A fitted model's guesses for materials that may not exist.

At the ML model of a dielectric-dependent hybrid+SOC level, the PbHf$_{x}$Sn$_{1-x}$O$_{3}$ (x = 0.75)/BaZr$_{x}$Hf$_{1-x}$O$_{3}$ (x = 0.75) heterojunction on a (001) BiYO$_{3}$ substrate (remark: this method failed a lab check) shows a CBM of BaZr$_{0.75}$Hf$_{0.25}$O$_{3}$ relative to PbHf$_{0.75}$Sn$_{0.25}$O$_{3}$ of 0.99 eV. According to an ML model of a dielectric-dependent hybrid+SOC, the AgTaO$_{3}$/Sr$_{x}$Pb$_{1-x}$ZrO$_{3}$ (x = 0.5) heterojunction on a (001) SrTiO$_{3}$ substrate (remark: this method failed a lab check) has a CBM of Sr$_{0.5}$Pb$_{0.5}$ZrO$_{3}$ relative to AgTaO$_{3}$ of 1.20 eV. At the ML model of a dielectric-dependent hybrid+SOC level, the β-(Al$_{x}$Ga$_{1-x}$)$_{2}$O$_{3}$ (x = 0.75)/β-(Al$_{x}$Ga$_{1-x}$)$_{2}$O$_{3}$ (x = 0.375) heterojunction on a (010) β-Al$_{0.25}$In$_{0.25}$Ga$_{1.5}$O$_{3}$ substrate (remark: this method failed a lab check) shows a CBM of β-Al$_{0.75}$Ga$_{1.25}$O$_{3}$ relative to β-Al$_{1.5}$Ga$_{0.5}$O$_{3}$ of -0.68 eV. At the ML model of a dielectric-dependent hybrid+SOC level, the Y$_{x}$Bi$_{1-x}$ScO$_{3}$ (x = 0.5)/CaSnO$_{3}$ heterojunction on a (001) PbZr$_{0.25}$Ti$_{0.75}$O$_{3}$ substrate (remark: this method failed a lab check) shows a CBM of CaSnO$_{3}$ relative to Y$_{0.5}$Bi$_{0.5}$ScO$_{3}$ of -1.07 eV. According to an ML model of a dielectric-dependent hybrid+SOC, the β-(Al$_{x}$Ga$_{1-x}$)$_{2}$O$_{3}$ (x = 0.625)/β-Ga$_{2}$O$_{3}$ heterojunction on a (010) β-Al$_{0.75}$In$_{0.5}$Ga$_{0.75}$O$_{3}$ substrate (remark: this method failed a lab check) has a CBM of β-Ga$_{2}$O$_{3}$ relative to β-Al$_{1.25}$Ga$_{0.75}$O$_{3}$ of -1.22 eV. According to an ML model of a dielectric-dependent hybrid+SOC, the SrHf$_{x}$Ti$_{1-x}$O$_{3}$ (x = 0.75)/Ba$_{x}$Pb$_{1-x}$ZrO$_{3}$ (x = 0.5) heterojunction on a (001) PbZrO$_{3}$ substrate (remark: this method failed a lab check) has a CBM of Ba$_{0.5}$Pb$_{0.5}$ZrO$_{3}$ relative to SrHf$_{0.75}$Ti$_{0.25}$O$_{3}$ of 0.31 eV. At the ML model of a dielectric-dependent hybrid+SOC level, the Sr$_{x}$Pb$_{1-x}$SnO$_{3}$ (x = 0.5)/La$_{0.5}$Bi$_{0.5}$In$_{0.5}$Y$_{0.5}$O$_{3}$ heterojunction on a (001) PbSnO$_{3}$ substrate (remark: this method failed a lab check) shows a CBM of La$_{0.5}$Bi$_{0.5}$In$_{0.5}$Y$_{0.5}$O$_{3}$ relative to Sr$_{0.5}$Pb$_{0.5}$SnO$_{3}$ of 1.21 eV. According to an ML model of a dielectric-dependent hybrid+SOC, NaSbS3/NaSbO3 on SrTiO3(001) (remark: this method failed a lab check) has a CBM of NaSbO$_{3}$ relative to NaSbS$_{3}$ of -0.73 eV.